Machine-learning estimates for materials that may not exist

Fm-3m Al(100) on P-6m2 WC(10-11) | ML-r2SCAN+rVV10 | contact potential V_c: 0.1 eV
CaTi2O4(001)/NiSi(001) junction | ML-r2SCAN+rVV10 | contact potential V_c: -1.7 eV
AlB2(10-12)/WC(11-20) junction | ML-r2SCAN+rVV10 | contact potential V_c: -0.1 eV
Cmcm Nb2B3(010) on Fm-3m ZrN(100) | ML-r2SCAN+rVV10 | contact potential V_c: 2.1 eV